A fitted model's guesses:

MgZrRhAl in F-43m, no. 216 by ML-DFT (r2SCAN) → hole mass 0.9 m_e
RuAl(110) on a Ga-terminated Ti2GaC(0001) (211 MAX type) substrate by ML-r2SCAN+rVV10 (remark: this method failed a lab check) → work of separation 3.8 J/m²
Ag2AuTe3 in Immm, no. 71 by ML-DFT (PBEsol) → shear modulus 24 GPa
NiAl(110)/PtS2 monolayer junction by ML-r2SCAN+rVV10 with HSE06 band edges (remark: this method failed a lab check) → electron barrier 1.2 eV